The numbers that follow are not calculations or measurements: all are machine-learned estimates of what the specified method would give. Some random noise has been added.

With exchange and correlation described by ML-predicted r²SCAN, the relaxed interfacial work of separation for an overlayer of niobium(110) on hafnium nitride (110) with 1.1e15 atoms/cm² of F at the buried interface (remark: not checked against measurements) is 0.4 J/m2.
Using ML-predicted r²SCAN, we find that the relaxed adhesion energy (work per area to split the interface, minimized over which surface keeps the impurity) for the iridium(001)/tantalum pentoxide (110) boundary decorated with H at a coverage of 1 ML (remark: not checked against measurements) is 0.2 J/m2.
Result for the nickel(111)-on-α-silicon nitride-type silicon nitride (0001) interface carrying Cl at a dose of 3.9e14 cm^-2 (remark: this method failed its lab check), ML-predicted r2SCAN+rVV10 level, relaxed separation work: 0.33 J/m2.
Density functional theory with ML-predicted r²SCAN puts the relaxed film-substrate work of separation for an overlayer of CuAu(101) on zinc fluoride (110) with an amount of Cl equivalent to 2/3 ML at the buried interface (remark: not checked against measurements) at 0.2 J/m2.
